monoclinic Sc3Al4Cd2Te12 (#12) by ML-r2SCAN+rVV10 -> enthalpy of formation -0.79 eV atom⁻¹
orthorhombic TiCaCuO4 (#63), (010) surface by ML-RPBE -> DFT-RPBE adsorption energy E_ads of C 4.01 eV
trigonal AlGa2P3 (#145) by ML-r2SCAN and r2SCAN+rVV10 -> εs 10.6
Ag3Be2TaO6 (P3112) by ML-r²SCAN -> effective mass of electrons 0.69 m₀
orthorhombic Zn3Ba2Se5 (#29) by ML-r²SCAN -> predicted bandgap 1.86 eV
lanthanum lutetium oxide/barium stannate heterojunction on Sr0.5Pb0.5HfO3(001) by an ML model of a dielectric-dependent hybrid+SOC (remark: this method failed a lab check) -> valence band discontinuity ΔEv (positive if higher in LaLuO3) 0.93 eV
monoclinic RhPd2V6 (#8) by ML-r²SCAN (remark: without LO-TO splitting) -> ω_max(Γ) 311 cm^-1
hexagonal GaNbTiC (#186), C_Ti + Ti_C antisite pair, charge: 0 by ML-r²SCAN -> E_f (close antisite pair) 9.72 eV
V-doped Al at 900 K by ML-r²SCAN -> Gibbs free energy of grain boundary segregation -0.21 eV
monoclinic ZrBa2S4 (#11), Au-on-Zr substitution by ML-HSE (remark: further charges may be stable) -> E(1+/0) - E_VBM 0.99 eV
cubic Sr2C (#225) by ML-HSE -> enthalpy of formation 0.26 eV atom⁻¹
Zr in Ta at 900 K by ML-r²SCAN -> Gibbs free energy of grain boundary segregation -0.51 eV
trigonal ScZnN (#143) by ML-r²SCAN -> enthalpy of formation -1.29 eV atom⁻¹
AuIn2(111) contact to ML bismuth oxybromide by ML-r2SCAN+rVV10 -> unrelaxed work of separation W_sep 0.28 J m⁻²
monoclinic V2CaO6 (#12), Nd-on-Ca substitution, in the growth that favours it most by ML-r2SCAN with HSE06 band edges (remark: further charges may be stable) -> formation energy with the Fermi level at midgap -0.16 eV
Sb(0001) on SrF2(110) (fluorite structure) by ML-r2SCAN+rVV10 with HSE06 band edges -> Schottky barrier height for electrons 5.05 eV